ML-r2SCAN predicts that Sr14HoCu7Au10 [P-1] has a bare plasma frequency ω_pl of 2.44 eV. ML-r2SCAN with HSE06's shift gives a-Te74Ge17Sb9 (remark: a learned potential made the glass; this method failed a lab check) a predicted optical band gap (Tauc) of 0.55 eV. ML-r2SCAN predicts that orthorhombic Ba5In2Sb6 [No. 55] has an E_form of -1.07 eV per atom. ML-r2SCAN gives hexagonal Zr6RuGe2 (11-21) [No. 189] a WF of 3.79 eV. ML-PBEsol gives hexagonal AlInSi2Au12 [No. 186] a modulus of rigidity (G) of 21.6 GPa. ML-r2SCAN predicts that a-Al0.49Si0.4Y0.11O1.11N0.39 (remark: a learned potential made the glass) has an E_form of -2.57 eV per atom. ML-r2SCAN+U gives Hf and Mo on each other's sites in HfMoO4 [I41md] (charge: 0) a defect formation energy E_form of a closely spaced antisite pair of -0.04 eV. ML-r2SCAN+rVV10 with HSE06 band edges gives an Al_{Mg} center in monoclinic ordered Mg0.5Cd0.5Te [No. 8] (remark: further charges may be stable) a (0/+) CTL above the VBM of 2.34 eV. ML-r2SCAN+rVV10 gives monoclinic Sr2Mg2P3 [No. 12] (at 300 K) a κ_lat without phonon-isotope scattering of 3.8 W/(m K). ML-r2SCAN+rVV10 with HSE06 band edges predicts that monolayer WSi2N4 on Pt(110) (remark: this method failed a lab check) has an n-type Schottky barrier of 1.07 eV. ML-r2SCAN gives the (001) surface of Y28Mn7Nb3N11 [P4mm] a surface energy per unit area of 1.03 J/m². ML-r2SCAN gives orthorhombic Ge2TeMo6Pt2 [No. 38] a resistivity ρ at 300 K of 94 μΩ-cm.